{"formula": "Ca3Al12Ga4Cu5", "sg": "P321", "xc": "ML-r2SCAN+rVV10", "shear modulus [GPa]": 54}
{"formula": "glassy As17Sb6Se77 (at.%)", "xc": "ML-r2SCAN+D3", "remark": "a learned potential made the glass", "estimated gap without tail states [eV]": 1.45}
{"formula": "SnRh6Mg5", "sg": "Cmmm", "xc": "ML-r²SCAN", "plasma frequency [eV]": 5.65}
{"formula": "Ga3PtSc4", "sg": "Pmm2", "xc": "ML-r²SCAN", "shear modulus [GPa]": 44.1}
{"formula": "In0.9375Ga0.0625As0.5625P0.4375–InP heterointerface on InP(001)", "xc": "ML-HSE06 + SOC", "remark": "this method failed a lab check", "hole barrier from the first layer into the second [eV]": 0.34}
{"formula": "Al (111) on a Fe2O3 (10-11) substrate", "xc": "ML-r2SCAN+rVV10 with HSE06 band edges", "remark": "this method failed a lab check", "electron barrier [eV]": 1.06}
{"formula": "glassy (Al2O3)0.46(SiO2)0.54", "xc": "an ML model of a learned potential", "density [g/cm³]": 2.62}
{"formula": "Au2Ti3O7", "sg": "P4/n", "xc": "ML-r2SCAN+U and HSE06", "electronic permittivity": 6.12}
{"formula": "SnLa2CaN", "sg": "P4/mmm", "xc": "ML-r²SCAN", "estimated band gap [eV]": 0.00}
{"formula": "CrNa3N3(11-2) surface", "sg": "P-1", "case": "from the bulk band edges", "xc": "ML-HSE", "ionization energy [eV]": 3.51}
{"formula": "LuCaIO6", "sg": "P-31c", "xc": "ML-r²SCAN", "mean electron mass [m_e]": 0.71}
{"formula": "Bi2Sc2Te5As", "sg": "Cmce", "xc": "ML-r2SCAN+rVV10", "estimated band gap [eV]": 0.00}
{"formula": "MgTi2Si3(110) surface", "sg": "Pmmn", "xc": "ML-r²SCAN", "work function [eV]": 4.12}
{"formula": "CuBF5", "sg": "P4/n", "xc": "ML-r2SCAN and HSE06", "static permittivity": 4.67}
{"formula": "LaZrNbO6", "sg": "P312", "xc": "ML-r²SCAN", "remark": "without LO-TO splitting", "top optical phonon [cm-1]": 715}
{"formula": "Al10Re2Th", "sg": "Cmcm", "xc": "ML-r²SCAN", "energy of formation [eV/atom]": -0.39}